Wherever a method is named below, the value is a machine-learned estimate of what it would give, not a calculation or measurement. Some random noise has been added.

Based on ML-predicted r2SCAN, the segregation energy for one Au atom in an interstitial position at the buried interface of CaGe2-covered Si(111) (remark: an idealized interface) is estimated at -1.1 eV.
Turning to the C_i defect where Y2Au meets Si(110) (remark: an idealized interface), the ML-predicted r2SCAN interfacial segregation energy amounts to -2.31 eV.
ML-predicted r2SCAN segregation energy (final minus initial energy as the dopant leaves the semiconductor interior for the best interface site) for Sn at a site normally held by Ge at the plane of contact between RhGe and Ge(001) (remark: an idealized interface): about 0.00 eV.
With the ML-predicted r2SCAN functional, the interfacial segregation energy for the Zn_Si substitutional defect at the plane of contact between C49-TiSi2 and SiGe(001) (remark: an idealized interface) works out to -0.96 eV.
For interstitial Sc at the buried interface of Hf-covered Ge(110) (remark: an idealized interface), the ML-predicted r2SCAN segregation energy per dopant atom is -2.33 eV.
The ML-predicted r2SCAN data give the solute segregation energy (energy with the dopant at its preferred interface site less that with it in the semiconductor) for an interface between ScNi5 (relaxed from COD 1523295) and SiGe(110) containing one Be atom in place of a host Si atom (remark: an idealized interface) as -0.8 eV.
The predicted interface segregation energy (lowest-energy interface site minus semiconductor bulk site) for the Pd_i defect sitting between the WC (WC type) film and the Si(001) surface (remark: an idealized interface), using ML-predicted r2SCAN, is -1.4 eV.
In this work, the energy of segregation (dopant at the optimal interface site minus dopant in the semiconductor) for Al substituting for Si at the interface of NbNi3 on Si(111) (remark: an idealized interface) at the ML-predicted r2SCAN level is -1.4 eV.
According to ML-predicted r2SCAN, the interface segregation energy (referenced to the dopant inside the semiconductor, negative if the best interface site attracts it) for a single Sn atom replacing Si located at the Si(111)/TiCu2Al (relaxed from COD 1541231) boundary (remark: an idealized interface) equals -0.50 eV.
ML-predicted r2SCAN puts the interfacial dopant segregation energy for a single S interstitial in the interfacial region of Sc/Si(001) (remark: an idealized interface) at -6.26 eV.
This section concerns an extra Ru atom between lattice sites at the boundary between Ge(001) and a film of Sc (remark: an idealized interface), whose solute segregation energy (energy with the dopant at its preferred interface site less that with it in the semiconductor) in ML-predicted r2SCAN is -2.1 eV.
Density functional theory with ML-predicted r2SCAN puts the bulk-to-interface transfer energy (dopant energy at the best interface site minus that in the semiconductor) for an interstitial Au atom at an interface site in the HfGe/Si(110) stack (remark: an idealized interface) at about -2.3 eV.
For reference, the ML-predicted r2SCAN best-site segregation energy for an interface between Fe3Si and SiGe(110) containing the Al-on-Si substitution (remark: an idealized interface) is -1.0 eV.
In the ML-predicted r2SCAN description of interstitial Co at the plane of contact between TaCr2 and Si(111) (remark: an idealized interface), the best-site segregation energy is -2.32 eV.
In the case of Te substituting for Si at the PdGa5/Si(110) interface (remark: an idealized interface), the best-site segregation energy (interface minus semiconductor interior) from ML-predicted r2SCAN is about -2.02 eV.
For a system consisting of Ag (fcc) on Ge(111) with Pd at an interstitial site at the interface (remark: an idealized interface), the ML-predicted r2SCAN interface segregation energy (lowest-energy interface site minus semiconductor bulk site) is about -0.8 eV.
